1. Hf5Se4 (space group I4/m), (100) facet: ML-DFT-r2SCAN tensile surface stress τ averaged over in-plane directions -0.18 N/m